{"compound": "Ge4 O9 Ra1", "space_group": "P321, No. 150", "system": "radium interstitial migration, ion charge: 2, path: the easiest", "method": "ML-r2SCAN on a learned potential's paths", "diffusion barrier [eV]": 1.08}
{"compound": "bixbyite Dy₂O₃", "system": "dysprosium vacancy diffusion, ion charge: 3, path: the easiest", "method": "ML-r2SCAN on a learned potential's paths", "diffusion barrier [eV]": 2.55}
{"compound": "Ba8HfSn7O24", "space_group": "I4/mmm", "system": "Sn migration by the interstitial mechanism, charge: 2, path: the easiest", "method": "ML-r2SCAN on a learned potential's paths", "diffusion barrier [eV]": 1.12}
{"compound": "Cd8Te7S", "space_group": "F-43m", "system": "Cd migration by the interstitial mechanism, charge: 2, path: the easiest", "method": "ML-r2SCAN+rVV10 on a learned potential's paths", "diffusion barrier [eV]": 0.51}